{"formula": "amorphous Ge19As8La14Se59", "xc": "ML-r2SCAN", "remark": "a learned potential made the glass", "static relative permittivity": 14.4}
{"formula": "amorphous Hf90Al6Sr4 oxynitride with 50% N", "xc": "ML-r2SCAN", "remark": "a learned potential made the glass", "static relative permittivity": 23.4}
{"formula": "amorphous Sb-Ge-S-Te (21 at.% Ge, 19 at.% S and 18 at.% Te, balance Sb)", "xc": "ML-r2SCAN", "remark": "a learned potential made the glass", "static relative permittivity": 33.4}
{"formula": "amorphous silicon aluminum zirconium oxide (Si₀.₇₆Al₀.₁₅Zr₀.₀₉O₁.₉₂₅)", "xc": "ML-r2SCAN", "remark": "a learned potential made the glass", "static relative permittivity": 4.86}
{"formula": "amorphous Sb35S46Se19", "xc": "ML-r2SCAN", "remark": "a learned potential made the glass", "static relative permittivity": 21.8}
{"formula": "amorphous tungsten boron oxide (B/(W+B) = 0.3)", "xc": "ML-r2SCAN", "remark": "a learned potential made the glass", "static relative permittivity": 9.3}
{"formula": "amorphous germanium zinc gallium oxide (Zn/(Ge+Zn+Ga) = 0.24, Ga/(Ge+Zn+Ga) = 0.11)", "xc": "ML-r2SCAN", "remark": "a learned potential made the glass", "static relative permittivity": 8.8}
{"formula": "amorphous tellurium lanthanum aluminum oxide (La/(Te+La+Al) = 0.4, Al/(Te+La+Al) = 0.07)", "xc": "ML-r2SCAN", "remark": "a learned potential made the glass", "static relative permittivity": 17.5}
{"formula": "amorphous zinc tungsten zirconium oxide (W/(Zn+W+Zr) = 0.35, Zr/(Zn+W+Zr) = 0.26)", "xc": "ML-r2SCAN", "remark": "a learned potential made the glass", "static relative permittivity": 14.7}
{"formula": "amorphous indium silicon germanium hafnium oxide (Si/(In+Si+Ge+Hf) = 0.16, Ge/(In+Si+Ge+Hf) = 0.06, Hf/(In+Si+Ge+Hf) = 0.06)", "xc": "ML-r2SCAN", "remark": "a learned potential made the glass", "static relative permittivity": 13.9}
{"formula": "amorphous Ta64Nb22O14 oxide", "xc": "ML-r2SCAN", "remark": "a learned potential made the glass", "static relative permittivity": 20.3}
{"formula": "amorphous Si38Hf35La27 oxide", "xc": "ML-r2SCAN", "remark": "a learned potential made the glass", "static relative permittivity": 13.7}
{"formula": "amorphous phosphorus aluminum titanium oxide (Al/(P+Al+Ti) = 0.25, Ti/(P+Al+Ti) = 0.07)", "xc": "ML-r2SCAN", "remark": "a learned potential made the glass", "static relative permittivity": 5.35}
{"formula": "amorphous Sb51Si28In21 oxide", "xc": "ML-r2SCAN", "remark": "a learned potential made the glass", "static relative permittivity": 11.2}
{"formula": "amorphous zirconium calcium titanium oxide (Ca/(Zr+Ca+Ti) = 0.33, Ti/(Zr+Ca+Ti) = 0.29)", "xc": "ML-r2SCAN", "remark": "a learned potential made the glass", "static relative permittivity": 20.2}
{"formula": "amorphous Si52Co32Al16 oxynitride with 32% N", "xc": "ML-r2SCAN", "remark": "a learned potential made the glass", "static relative permittivity": 8.2}
{"formula": "amorphous indium gallium barium oxide (In₀.₇₈Ga₀.₁₅Ba₀.₀₇O₁.₄₆₅)", "xc": "ML-r2SCAN", "remark": "a learned potential made the glass", "static relative permittivity": 15.3}
{"formula": "amorphous Ge60Ni21Ta14Bi5 oxide", "xc": "ML-r2SCAN", "remark": "a learned potential made the glass", "static relative permittivity": 9.3}
{"formula": "amorphous Nb36Si28Ca20Mg16 oxide", "xc": "ML-r2SCAN", "remark": "a learned potential made the glass", "static relative permittivity": 12.4}
{"formula": "amorphous Ge-As-Se (32 at.% As and 27 at.% Se, balance Ge)", "xc": "ML-r2SCAN", "remark": "a learned potential made the glass", "static relative permittivity": 19.5}
{"formula": "amorphous niobium germanium oxide (Nb₀.₇₇Ge₀.₂₃O₂.₃₈₅)", "xc": "ML-r2SCAN", "remark": "a learned potential made the glass", "static relative permittivity": 17.4}
{"formula": "amorphous silicon tungsten titanium gallium oxide (W/(Si+W+Ti+Ga) = 0.24, Ti/(Si+W+Ti+Ga) = 0.21, Ga/(Si+W+Ti+Ga) = 0.2)", "xc": "ML-r2SCAN", "remark": "a learned potential made the glass", "static relative permittivity": 8.0}
{"formula": "amorphous silicon niobium titanium oxide (Nb/(Si+Nb+Ti) = 0.39, Ti/(Si+Nb+Ti) = 0.18)", "xc": "ML-r2SCAN", "remark": "a learned potential made the glass", "static relative permittivity": 11.1}
{"formula": "amorphous boron titanium lithium oxide (Ti/(B+Ti+Li) = 0.39, Li/(B+Ti+Li) = 0.02)", "xc": "ML-r2SCAN", "remark": "a learned potential made the glass", "static relative permittivity": 10.1}